Wherever a method is named below, the value is a machine-learned estimate of what it would give, not a calculation or measurement. Some random noise has been added.

Evaluating the complex binding energy for neutral pair from neutral constituents (positive = bound) for interstitial Au next to interstitial F in diamond cubic Si (Fd-3m) with estimated HSE06 gives 1.3 eV.
If estimated r²SCAN+rVV10 is used for the RuAl(110)/NaCl(110) boundary decorated with B at 0.17 monolayer coverage (remark: this method failed a lab check: a work of adhesion's change between two substrates), the resulting relaxed work of separation is 0.5 J/m2.
Checked the estimated r²SCAN interfacial segregation energy (energy at the preferred interface site, taking the semiconductor interior as zero) for one Ru atom in an interstitial position at the boundary between Si(111) and a film of Ga (remark: an idealized interface) and got -2.0 eV.
With exchange and correlation described by estimated r²SCAN, the work of separation for the Ta(110)/tetragonal zirconia-type HfO2(001) interface after the addition of 2.6 atoms of Cl per square nanometre (remark: not checked against measurements) is 0.70 J/m2.
The estimated HSE06 functional places the pairing energy (positive if bound) for neutral pair from neutral constituents for the (F$_{\mathrm{i}}$–Au$_{\mathrm{i}}$) defect complex in α-Ge at 1.4 eV.
For the binding energy of the complex for neutral defects (isolated defects minus complex) for H on N's site next to P on N's site in beta-Si3N4 (P63/m), the estimated HSE06 value is about 0.58 eV.
The predicted relaxed separation work (lower of the values for leaving the impurity on the film or on the substrate) for the Au(001)/Ni2B(112) interface after the addition of 13.0 atoms/nm² of O (remark: this method has passed no lab check, and failed one on pairs that react), using estimated r²SCAN+rVV10, is 0.76 J/m2.
The entry for substitutional S on the Si site in the interfacial region of NbNi3/Si(111) (remark: an idealized interface) records the estimated r²SCAN segregation energy (negative when the best interface site is more stable than a site inside the semiconductor) as -2.13 eV.
For a defect pair of Ru replacing Sn and an Al interstitial defect in cassiterite (tin(IV) oxide), the binding energy (positive if they attract) (between neutral defects) at the estimated HSE06 level of theory is 2.31 eV.
The estimated HSE06 prediction for the E_b (energy cost of separating the pair) for neutral defects of Se on O's site next to interstitial Sc in HfZrO4 (Pc, an ordered alloy) is 0.53 eV.
